Estimates from a network trained on simulations for known or invented materials (not first-principles results).

Formula & Space group & Method & Limiting efficiency of a 0.5-micrometre-thick solar cell based on the direct absorption spectrum [%] \\
\hline
TlErBeF6 & P21/m & ML-r²SCAN shifted to the HSE06 gap & 0.0 \\
BaCa(SeO$_{3}$)$_{2}$ & #148 & ML-r²SCAN shifted to the HSE06 gap & 0.0 \\